| Compound | Space group | Theory | Result |
|---|---|---|---|
| Mn2RhN | R-3m | ML-r²SCAN | plasma energy 3.62 eV |
| HfTaSi | Pnma, orthorhombic | ML-r²SCAN | plasma energy 3.44 eV |
| NbNi4 | Imma | ML-r²SCAN | r2SCAN plasma frequency 2.59 eV |
| Ti2MnFe3Si2 | R3m | ML-r²SCAN | plasma energy 1.96 eV |
| LuBa2F6 | C2/m, monoclinic | ML-r2SCAN+U | plasma energy 1.40 eV |
| Si4Ge2Pt15 | Pm-3n, cubic | ML-r²SCAN | plasma energy 2.40 eV |
| MgSb4Te4 | R-3m, rhombohedral | ML-r2SCAN+rVV10 | plasma energy 0.66 eV |
| Ba2Mg3Sc5Zn5Ag5 | F-43m, cubic | ML-r²SCAN | plasma energy 2.15 eV |
| Ca3Ni2Pt | P4/mbm, tetragonal | ML-r2SCAN, from the Fermi surface | mean intraband plasma frequency 2.67 eV |
| Nb6InBi | Pm-3, cubic | ML-r²SCAN | plasma energy 3.30 eV |
| Nb4PtY5 | C2/m, monoclinic | ML-r²SCAN | plasma energy 2.52 eV |
| WCr2Be4B4 | I4/mmm, tetragonal | ML-r²SCAN | plasma energy 2.85 eV |